The (010) surface of CuIrO₄ (space group Cmmm) was studied in ML-RPBE, where its CO adsorption energy using the revised PBE functional of Hammer, Hansen and Nørskov equals -0.66 eV.